Machine-learning estimates, not calculations

Formula	Space group	Case	Method	Remark	Result
germanium	-	Ta on interstitial sites, q = +2	ML-estimated HSE06	-	activation energy for migration 1.76 eV
4H-SiC	-	Al_C-N_C pair	estimated HSE06	-	defect-pair binding energy for Al_C(0) + N_C(+1) → Al_C–N_C(+1) 0.37 eV
SnO2	P42/mnm	Mo_int(+6), rutile	estimated HSE06	-	migration barrier 1.33 eV
monoclinic HfO2	P21/c	Sr substituting for Hf beside Re at a Hf site	surrogate HSE06	shallow levels aren't counted	transition level for 0/-1 relative to the VBM 3.04 eV